{"compound": "amorphous Fe–Ga–As–Te (37 at.% Fe, 30 at.% Ga, 11 at.% As and 22 at.% Te)", "method": "ML-r²SCAN", "remark": "a learned potential made the glass", "DC dielectric constant": 19}
{"compound": "amorphous aluminum titanium oxide (Ti/(Al+Ti) = 0.15)", "method": "ML-r²SCAN", "remark": "a learned potential made the glass", "DC dielectric constant": 11}